Within ML-DFT (r2SCAN), a neutral Sr monovacancy in Sr<sub>3</sub>Zn<sub>8</sub> (#229) (Sr-rich conditions) is found to have a defect formation energy of 2.0 eV. the junction between Zn<sub>0.875</sub>Cd<sub>0.125</sub>O and Ga<sub>0.6875</sub>Al<sub>0.3125</sub>N, strained to Cd<sub>0.125</sub>Zn<sub>0.875</sub>O (10−10) was studied in ML-HSE06+SOC (remark: this method failed a lab check), where its valence-band edge of the first layer above that of the second layer equals 0.1 eV. Within an ML model of a dielectric-dependent hybrid+SOC, the junction between β-Ga<sub>1.25</sub>Al<sub>0.75</sub>O<sub>3</sub> and β-Al<sub>1.25</sub>In<sub>0.25</sub>Ga<sub>0.5</sub>O<sub>3</sub>, strained to β-Al<sub>1.25</sub>Ga<sub>0.75</sub>O<sub>3</sub> (010) (remark: this method failed a lab check) is found to have a valence-band edge of the first layer above that of the second layer of 0.1 eV. NaAlMo<sub>2</sub>O<sub>8</sub> (#15) was studied in ML-DFT (r2SCAN), where its static dielectric constant κ equals 7. Pd7Mg6 (R-3m) was studied in ML-r²SCAN+rVV10, where its incompressibility equals 108 GPa. The (105) surface of CaAg2Ge2 (I4/mmm) was studied in ML-DFT (r2SCAN), where its energy of oxygen adsorption with the regularized-restored SCAN (r²SCAN) functional equals -0.8 eV. a (0001)-oriented Sc<sub>4</sub>NiP<sub>2</sub> surface (#166) was studied in ML-BEEF-vdW, on RPBE's structures, where its CH<sub>3</sub> adsorption energy (BEEF-vdW) equals 0.0 eV. Within ML-DFT (r2SCAN), Ir<sub>2</sub>Rh<sub>9</sub>Ga (#123) is found to have a predicted band gap of 0.0 eV.